A fitted model's guesses for materials that may not exist (not simulated directly)

compound	method	remark	result
junction between In0.1875Al0.8125N and InN on a (10−10) GaN substrate	ML-HSE06 with spin–orbit coupling	this method failed a lab check	electron barrier from In0.1875Al0.8125N into InN -1.4 eV
BaTi on amorphous Al2O3 with 7 O/nm² between them	ML-r²SCAN	a learned potential made the glass	rigid work of separation 2.3 J/m2